Provenance: each value below was estimated by a machine-learned model emulating the named method, and none was calculated or measured. Some random noise has been added.

For the Re(0001)/Ta-terminated Ta2B(001) interface with 2.0 boron atoms per square nanometre (remark: this method has passed no lab check, and failed one on pairs that react), the impurity-modified work of separation at the ML-estimated r2SCAN+rVV10 level of theory is 5.6 J/m².
For the interfacial segregation energy (energy at the preferred interface site, taking the semiconductor interior as zero) for tellurium at a site normally held by Si at the interface of Si(001) with an overlayer of RhGe (remark: an idealized interface), the ML-estimated r2SCAN value is -1.8 eV.
The pair binding energy for neutral defects (positive = bound) obtained with ML-estimated HSE06 for the vacancy next to a substitutional Y dopant in silicon-I is 3.5 eV.
According to ML-estimated r2SCAN+rVV10, the relaxed adhesion energy (work per area to split the interface, minimized over which surface keeps the impurity) for Mo(110) deposited over chlorine at 0.44 monolayer coverage on N-terminated Ta2N(11-21) (remark: this method has passed no lab check, and failed one on pairs that react) equals 0.6 J/m².
The ML-estimated r2SCAN functional places the segregation energy (final minus initial energy as the dopant leaves the semiconductor interior for the best interface site) for substitutional tin on the Si site at the Si(111) face beneath a layer of YB2 (remark: an idealized interface) at 0.2 eV.
For the La5Si3/Ge(001) interface with interstitial niobium (remark: an idealized interface), the ML-estimated r2SCAN interfacial segregation energy is -2.3 eV.
Going by ML-estimated HSE06, the E_bind (energy cost of separating the pair) for neutral defects for Au replacing La complexed with a Pd interstitial in A-La2O3 should be about 4.4 eV.
With exchange and correlation described by ML-estimated r2SCAN+rVV10, the relaxed interfacial work of separation for a layer of Ir(111) on a substrate of OsO2(110) with 10.0 sulfur atoms per square nanometre sandwiched between them (remark: this method has passed no lab check, and failed one on pairs that react) is 1.34 J/m².
The segregation energy (dopant energy at the best interface site minus that inside the semiconductor) for Sc5Pb3 on Ge(001) with an interstitial silver atom at the interface (remark: an idealized interface), according to ML-estimated r2SCAN, is -1.9 eV.
For substitutional aluminum at the Ge(111) face beneath a layer of ScAs (rock salt) (remark: an idealized interface), the interfacial dopant segregation energy at the ML-estimated r2SCAN level of theory is -0.73 eV.
The ML-estimated r2SCAN functional places the segregation energy (dopant energy at the best interface site minus that inside the semiconductor) for substitutional phosphorus placed at the Pt2Si-on-Si(110) interface (remark: an idealized interface) at -1.2 eV.
Result for B on Cd's site next to interstitial Au in zinc-blende CdTe (F-43m), ML-estimated HSE06 level, binding energy (positive if they attract) (between neutral defects): about 1.3 eV.
Applied to the Au(001)/Pd2Si(0001) interface with 1/3 ML of chromium (remark: not checked against measurements), ML-estimated r2SCAN gives the interfacial work of separation (both surfaces relaxed, impurity retained by the one that binds it more strongly) as 2.11 J/m².
Going by ML-estimated HSE06, the pairing energy (neutral defects, positive if bound) for Cr on W's site next to Sc on W's site in 2H-WS2 (P63/mmc) should be 0.5 eV.
Evaluating the dopant segregation energy (best interface site relative to the semiconductor interior, negative if the interface is preferred) for Er5Si3 on Ge(001) with a single antimony atom replacing Ge at the interface (remark: an idealized interface) with ML-estimated r2SCAN gives -1.25 eV.
Using ML-estimated HSE06, we find that the pair binding energy (neutral defects, positive if bound) for a boron–chlorine defect pair (B_Ge–Cl_i) in Ge is 0.95 eV.
